Estimates for ideal, clean interfaces

Compound & Theory & Remark & Work of separation [J/m²] \\
\hline
Pnma NiGe(001) on P63/mmc Pt2Si3(0001) & ML-r²SCAN+rVV10 & - & 2.3 \\
Immm RbO(001) on F-43m BAs(110) & ML-r²SCAN+rVV10 & - & 0.4 \\
tetragonal NbP(001)/trigonal PtSe$_2$(0001) interface & ML-r²SCAN+rVV10 & - & 2.5 \\
tetragonal TaAs(103)/tetragonal FePt(001) interface & ML-r²SCAN+rVV10 & - & 3.7 \\
P-3m1 ZrTe2(0001) on F-43m ZnS(110) & ML-r²SCAN+rVV10 & this method failed a lab check: work of separation & 0.2 \\
fcc Cu(100)/tetragonal AgAlS$_2$(110) interface & ML-r²SCAN+rVV10 & this method failed a lab check: work of separation & 1.3 \\
bcc Na(100)/1:2 ordered perovskite Ba$_3$MgNb$_2$O$_9$(01$\bar{1}$1) interface & ML-r²SCAN+rVV10 & this method failed a lab check: work of separation & 1.2 \\
hexagonal CuAlO$_2$(11$\bar{2}$0)/rhombohedral Sr$_2$NI(10$\bar{1}$4) interface & ML-r²SCAN+rVV10 & - & 1 \\